# Properties predicted by machine learning for materials that may not exist (not calculations)

compound  symmetry  method  result
CrSr2BaF6  #9  ML-r2SCAN+U  hole mass 29.1 m_e
ZrBaTeO6  #163  ML-r2SCAN meta-GGA  hole mass 3.9 m_e
AgUCl6  C2/m  ML-r2SCAN+rVV10  hole mass 2.15 m_e
Ba2Ge5Ti3O18  P-6  ML-r2SCAN meta-GGA  hole mass 6.9 m_e
CoFe3P3O12  #113  ML-r2SCAN+U  hole mass 25.7 m_e
Sr8GaAl11O24Se2  P-1  ML-r2SCAN meta-GGA  hole mass 9.3 m_e
LiErW2O8  P2/c  ML-r2SCAN, averaged at 300 K, over all directions  mean hole mass 3.5 mₑ
Ca2CN2F2  #164  ML-r2SCAN meta-GGA  hole mass 5.2 m_e
Si(AsSnN)2·2H2O  #62  ML-r2SCAN+rVV10  hole mass 0.72 m_e
AsH19C16Br3N11  #2  ML-r2SCAN+rVV10  hole mass 7.7 m_e
ReSr2NaO6  #14  ML-r2SCAN meta-GGA  hole mass 8.3 m_e
TiMn3Co2Zn4Li2O16  #4  ML-r2SCAN+U  hole mass 7.5 m_e
NaRh(SO4)2  P-1  an ML model of a calculation of effective masses (r2SCAN on HSE06's structure, without spin-orbit coupling)  mean hole mass 4.4 mₑ
Sn3ZrGe4Se9  #8  ML-r2SCAN+rVV10  hole mass 0.39 m_e
AcNaSiS4  #11  ML-r2SCAN+rVV10  hole mass 0.99 m_e
InPSeS3  #1  ML-r2SCAN meta-GGA  hole mass 1.10 m_e
RuCaCl6  #162  ML-r2SCAN+rVV10  hole mass 7.8 m_e
ZnLa2Te4  #62  ML-r2SCAN+rVV10  hole mass 0.79 m_e
Mn6MgCa3Cl22  #4  ML-r2SCAN+U+rVV10  hole mass 11.1 m_e
Sr4N2Se  Cmcm  ML-r2SCAN meta-GGA  hole mass 1.63 m_e
UNaI6  #65  ML-r2SCAN+rVV10  hole mass 1.70 m_e
CuSc3Sr2AsCl2O9  #15  ML-r2SCAN meta-GGA  hole mass 9.3 m_e
AlIn4AgSe8  #111  ML-r2SCAN+rVV10  hole mass 1.34 m_e
RbUO4Cl2  C2  ML-r2SCAN+rVV10  hole mass 5.9 m_e